Machine-learning estimates, not calculations

crystal	method	remark	work of separation [J/m²]
β′-NbRu(101)/trigonal PtS2(0001)	ML-predicted r²SCAN+rVV10	this method failed a lab check: work of separation	2.33
rhombohedral KHoS2(0001)/orthorhombic Rb2Se3(110)	ML-predicted r²SCAN+rVV10	-	0.5
Sn(100) on a MgGa2O4(001) (spinel structure) substrate	ML-predicted r²SCAN+rVV10	this method failed a lab check: a work of adhesion's change between two substrates	0.44
hexagonal WC(10-11)/tetragonal TiAl3(112)	ML-predicted r²SCAN+rVV10	-	3.73
L12 CuAu3(110)/hexagonal ZnO(11-20)	ML-predicted r²SCAN+rVV10	this method failed a lab check: work of separation	1.41
NaTl-type LiGa(111)/CsCl-type TmTl(111)	ML-predicted r²SCAN+rVV10	-	1.53
fcc Rh(100)/tetragonal Cu2WS4(001)	ML-predicted r²SCAN+rVV10	this method failed a lab check: work of separation	2.19
cubic SrPd2(110)/cubic Cu3TaSe4(110)	ML-predicted r²SCAN+rVV10	this method failed a lab check: work of separation	1.77